Approximate values from a learned model for possibly hypothetical materials (not calculations)

ML-r2SCAN run on Cu(Ga) alloy at 400 K finished: Gibbs energy of GB segregation = -0.23 eV
ML-r²SCAN+rVV10 run on amorphous La64Hf28Zr8 oxide (remark: a learned potential made the glass) finished: modulus of elasticity = 96 GPa